Estimates, from a fitted model

For each compound: ML-estimated atomic volume [Å³ per atom]; ML-estimated ΔH_f [eV/atom]; ML-estimated linear coefficient of thermal expansion [×10⁻⁶ K⁻¹]; ML-estimated total thermal conductivity [W/(m K)]
KH4C3S3Br3O (P-1, #2): 18.90 -0.35 33 0.95
NaZrCuI7: 37.7 -0.91 26 0.55
Al2H6Se3O12: 10.37 -1.52 20 2.18
MnAsH7CNO5: 9.83 -1.00 20 1.15
Na2NiH6C2O9: 9.45 -1.39 24 1.65
BLi3S2.4Se0.6: 18.87 -1.13 22 2.05
TiH5C5Br3 (P21/m, #11): 15.77 -0.23 26 2.09
ZrTiIn: 20.5 -0.34 10 8.7
RbAlSiO4: 15.14 -3.15 12 2.46
Li2Cd2S3O12: 12.23 -1.77 13 1.90
KInCl4 (C2/c, #15): 30.0 -1.67 30 1.12
Na2ZnCl4: 24.0 -1.85 31 1.19
CsSc6Se8Br3: 27.1 -1.89 17 1.41
Cs0.86Co0.8V1.2F6: 15.30 -2.97 16 1.56
EuMoHO5: 12.77 -2.43 10 2.57
KScGeO4: 14.57 -2.76 10 3.13
Sr2CoRe2S6O: 20.6 -1.25 12 1.25
Ni2H4O2F5: 9.63 -1.70 18 3.47
H20Ti6Mo7N2O23: 10.23 -1.56 15 2.14
Pd6W6C (Fd-3m): 14.18 -0.07 7.6 12.7
Na0.05K1.95SiF6: 14.59 -3.41 34 1.78
BaAgSO3F3: 14.68 -2.31 21 0.72
SrNa2Cu(PO4)2: 12.59 -2.51 12 2.32
NiAl5Gd: 17.57 -0.50 13 37.1